# Estimates from a network trained on simulations (not simulated directly)

Calculations on BaVO2(PO4) [P21/c] with ML-DD-r2SCANH with spin-orbit coupling yield an E_g^dir − E_g (DD-r2SCANH) of 0.019 eV.
Calculations on cubic Cs2NaAcH6 [Fm-3m] with ML-DD-r2SCANH with spin-orbit coupling yield an E_g^dir − E_g (DD-r2SCANH) of 0.118 eV.
With ML-DD-r2SCANH with spin-orbit coupling, we obtain for monoclinic Sr2Hf3O8 [C2/m] an E_g^dir − E_g (DD-r2SCANH) of 0.154 eV.
Calculations on monoclinic BaYAgS3 [P21/m] with ML-DD-r2SCANH with spin-orbit coupling yield an E_g^dir − E_g (DD-r2SCANH) of 0.031 eV.
With ML-DD-r2SCANH with spin-orbit coupling, we obtain for triclinic TiCuN2O8 [P-1] an E_g^dir − E_g (DD-r2SCANH) of 0.066 eV.
Calculations on cubic LiAuSe2Cl6 [Pa-3] with ML-DD-r2SCANH with spin-orbit coupling yield an E_g^dir − E_g (DD-r2SCANH) of 0.016 eV.
With ML-DD-r2SCANH with spin-orbit coupling, we obtain for rhombohedral HgTiC3O9 [R-3] an E_g^dir − E_g (DD-r2SCANH) of 0.088 eV.
With ML-DD-r2SCANH with spin-orbit coupling, we obtain for Ag2(NO2)Br [Pbca] an E_g^dir − E_g (DD-r2SCANH) of 0.039 eV.